Surrogate-model predictions

[estimated HSE06] MgO in Fm-3m, complex of Y substituting for Mg and the S_O substitutional defect at nearest-neighbour separation: binding energy (positive if they attract) (S_O(+2) + Y_Mg(+1) → S_O–Y_Mg(+3)) = -0.72 eV
[estimated HSE06] α-quartz SiO2 in P3221, Te substituting for O paired with H at an interstitial site at nearest-neighbour distance: binding energy with pair and constituents neutral = 0.83 eV